# A fitted model's guesses

ML-r²SCAN run on HfNi3 in P63/mmc finished: estimated VBM–CBM gap = 0.00 eV